# Surrogate-model predictions (not simulated directly)

| crystal | symmetry | system | theory | remark | result |
|---|---|---|---|---|---|
| Cu$_6$Sn$_5$ (001) deposited on TiSi$_2$ (111) (Fddd), coincidence cell 4 | - | - | ML-r²SCAN+rVV10 | this method failed a lab check | work of separation W$_{sep}$ 1.9 J m-2 |
| MnPd$_7$ | Cmmm | - | ML-r2SCAN | - | predicted energy gap 0.0 eV |
| ErSb (100) deposited on hexagonal MoTe$_2$ (0001) | - | - | ML-r²SCAN+rVV10 | this method failed a lab check | work of separation W$_{sep}$ 0.4 J m-2 |
| (015)-oriented Zr$_2$Ge surface | Immm | - | ML-r2SCAN | - | surface energy 1.8 J m-2 |
| amorphous Al64N36 oxide | - | - | ML-r²SCAN+rVV10 | a learned potential made the glass | formation energy per atom -2.5 eV per atom |
| Na$_2$SO$_3$ (sodium sulphite) | P2$_1$/c | (010) face, from the bulk band edges | ML-HSE06 | - | IP 6.3 eV |
| a-Ba$_{0.59}$Al$_{0.41}$O$_{1.2}$ | - | - | ML-r²SCAN with HSE06's shift | a learned potential made the glass; this method failed a lab check | predicted Tauc gap energy E$_T$ 4.6 eV |
| Nb8V10Sn5SbH2 | Pmmm | - | ML-r2SCAN | - | shear modulus 67 GPa |